Estimated by a model fitted to DFT

Calculations on an Au (001)/ZrSi2 (001) stack with ML-estimated r2SCAN+rVV10 (remark: this method has passed no lab check, and failed one on pairs that react) yield a work of separation of 2.68 J/m2.